These calculated values have been blurred a little, so none is exact.

With approximate r2SCAN (VASP, cutoff ev: 450, mesh ang: 32), the per-defect segregation energy for a Σ27(115) cobalt grain boundary with boron replacing the host atom at the crowded site is about -1.75 eV.
For Si migration by the vacancy mechanism in Mo (Im-3m, bcc, on Mo's site, paired with a vacancy of Mo), the approximate r2SCAN meta-GGA Q (diffusion) is about 3.7 eV.
With approximate r2SCAN meta-GGA, the grain-boundary segregation free energy ΔG_seg for Zn solute in hcp Co at 400 K is about -0.1 eV.
Evaluating the E_form(vacancy) for Mn migration by the vacancy mechanism in Ta (Im-3m, bcc, on Ta's site, paired with a vacancy of Ta) with approximate r2SCAN meta-GGA gives 2.65 eV.
With the approximate r2SCAN meta-GGA functional, the energy to transfer the dopant from the GaAs interior to the interface for Be incorporated on Ga or In sites at the In0.25Ga0.75As/GaAs(001) heterojunction interface (1.56×10¹⁴ cm⁻²) works out to about -0.1 eV.
Checked the approximate r2SCAN meta-GGA pair binding energy ((Hf(Ge)–Vac(Ge))^0 from Hf(Ge)^0 + Vac(Ge)^0, energy cost of separating the pair) for the vacancy-Hf pair (Vac(Ge)–Hf(Ge)) in alpha-quartz germanium dioxide (remark: v_Ge can rearrange into a lower defect) and got about 2.15 eV.
For the pair binding energy (Fermi energy at the valence band edge, energy cost of separating the pair) for the vacancy-Ti pair (Vac(Mo)–Ti(Mo)) in 2H-molybdenum disulfide (P6_3/mmc, hexagonal), the approximate HSE06 hybrid DFT value is 0.72 eV.
Checked the approximate r2SCAN meta-GGA relative energy of the most stable configuration found at 4.16 Å separation (q = +1, closest pair set to zero) for Mg on Sc's site next to a vacancy of O in cubic Sc2O3 (Ia-3) and got 0.5 eV.
Approximate r2SCAN+rVV10 with HSE06 band edges puts the conduction-band edge of the top layer above that of the bottom layer for PtSeS/PdS2 bilayer at about -0.15 eV.
